Source of all values: a machine-learned model estimating the named method's output, not calculations or measurements. Some random noise has been added.

Method: ML-estimated DFT (r2SCAN); property: relaxed separation work; structure: the Ta(110)/MoSi2(001) interface after the addition of 5.4 atoms of magnesium per square nanometre (remark: not checked against measurements); value: 2.8 J/m^2.
Note that the ML-estimated DFT (r2SCAN) best-site segregation energy (interface minus semiconductor interior) for arsenic at a site normally held by Si located at the Si(110)/Nb3Pt boundary (remark: an idealized interface) is about -0.6 eV.
The ML-estimated hybrid DFT (HSE06) prediction for the total binding energy of a vacancy whose nearest neighbours include one Bi and three As in α-germanium (remark: all defects neutral) is 6.3 eV.
Question: For Si-I containing the H_i defect attached to the Al4V cluster, what is the attachment energy (one extra neutral interstitial joining a neutral cluster, positive if bound) in ML-estimated hybrid DFT (HSE06)? Answer: 1.47 eV.
Note that the ML-estimated DFT (r2SCAN) work of separation after relaxation for Pt(111) in contact with ReO3(110) across an interface containing carbon impurities at 7.6e14 cm⁻² (remark: not checked against measurements) is 0.3 J/m^2.
Entry for the N_i defect trapped by the Ge4V complex in diamond cubic Si (Fd-3m): ML-estimated hybrid DFT (HSE06) capture energy (drop in energy on adding one neutral interstitial to the neutral cluster) = 3.2 eV.
Note on the nitrogen interstitial at the SiGe(001) face beneath a layer of Na (remark: an idealized interface): interface segregation energy (lowest-energy interface site minus semiconductor bulk site) with ML-estimated DFT (r2SCAN) is -1.48 eV.
Going by ML-estimated r2SCAN+rVV10, the relaxed work of separation (cost per unit area of detaching the film, with the impurity on the more favourable face) for Sn(100) on ZnWO4(010) with sulfur at 1/2 monolayer coverage trapped beneath the film (remark: this method failed a lab check: a work of adhesion's change between two substrates) should be 0.6 J/m^2.
